Rough figures, taken from calculations and perturbed at random

When a scandium substitutional on silicon neighboring a beryllium substitutional on silicon (Sc_Si–Be_Si) in 4H-SiC is calculated with approximate HSE06 (remark: Be_Si–Sc_Si(+1) can rearrange into a lower defect; Be_Si–Sc_Si can rearrange into a lower defect), the association energy (Fermi level at the valence band maximum, positive = bound) is 1.29 eV. When a gallium-site vacancy neighboring a magnesium substitutional on zinc (V_Ga–Mg_Zn) in ZnGaInO4 [P2/m] (ordered alloy) is calculated with approximate HSE06 (remark: v_Ga can rearrange into a lower defect), the association energy (Fermi level at the conduction band minimum, positive = bound) is 0.07 eV. We ran approximate HSE06 on a magnesium substitutional on aluminum neighboring a gallium substitutional on aluminum (Mg_Al–Ga_Al) in alpha-Al2O3 and found that its association energy (Ga_Al[0] + Mg_Al[0] -> (Ga_Al-Mg_Al)[0], positive = bound) is -0.37 eV. When Be on B's site next to a vacancy of N in BN [F-43m] is calculated with approximate HSE06 (remark: v_N can rearrange into a lower defect), the association energy (Be_B[-1] + V_N[+2] -> (Be_B-V_N)[+1], positive = bound) is 1.7 eV. We ran approximate HSE06 on Se on Si's site next to Sn on Si's site in diamond cubic Si [Fd-3m] and found that its association energy (neutral defects, positive = bound) is 0.07 eV. When a sulfur substitutional on arsenic neighboring a carbon substitutional on arsenic (S_As–C_As) in GaAs is calculated with approximate HSE06, the association energy (Fermi level at the valence band maximum, positive = bound) is 0.3 eV. We ran approximate HSE06 on an yttrium substitutional on zirconium neighboring a tungsten substitutional on hafnium (Y_Zr–W_Hf) in ZrHfO4 [Pc] (ordered alloy) and found that its association energy (neutral defects, positive = bound) is 3.02 eV. We ran approximate HSE06 on an yttrium-site vacancy neighboring a zirconium substitutional on yttrium (V_Y–Zr_Y) in cubic Y2O3 (remark: the host may rearrange around Zr_Y–v_Y(+2); the host may rearrange around v_Y(+1)) and found that its association energy (Zr_Y[+1] + V_Y[+1] -> (Zr_Y-V_Y)[+2], positive = bound) is -0.33 eV.